Crystal & Symmetry & Method & Static dielectric constant \\
\hline
ZnIn$_4$Se$_7$ (zinc indium selenide) & C2 & ML-HSEsol & 10 \\
ordered NaTe$_{0.5}$S$_{1.5}$AsPt & P$\bar{1}$ & ML-DFT (r2SCAN) & 16 \\
RbPO2 & Pbcm & ML-DFT (r2SCAN) & 5.8 \\
Li$_6$Mg$_2$SnS$_6$ (lithium magnesium tin sulfide) & R$\bar{3}$ & ML-DFT (r2SCAN) & 23 \\